compound	symmetry	theory	remark	highest-frequency Γ mode without LO–TO splitting [cm^-1]
RuIr$_2$O$_7$	#15	ML-r²SCAN+rVV10	without LO-TO splitting	757
Fe$_3$N$_2$	#139	ML-r²SCAN	without LO-TO splitting	695
Sr2K(PO4)2	C2/m	ML-r²SCAN	without LO-TO splitting	1128
Ta$_2$Zn$_{17}$	#166	ML-r²SCAN	without LO-TO splitting	275